| Formula | Symmetry | Functional | Result |
|---|---|---|---|
| Li5RhGa6 | Immm, #71 | ML-r²SCAN | reflectivity (450 nm) 56.7 % |
| TmZn7Si2 | I4/mmm | ML-r²SCAN | Debye temp. 321 K |